Estimates, from a fitted model

This thesis concerns Al4GeO4, which has an ML-estimated formation enthalpy of -2.39 eV atom⁻¹. Co0.7V2.3O4 is known to have a room-temperature ML-estimated formation enthalpy of -2.4 eV per atom. Moreover, BiH3 has an ML-estimated enthalpy of formation ΔH_f of 0.23 eV atom⁻¹. Assume the ML-estimated energy of formation of AgF4 is -0.86 eV/atom.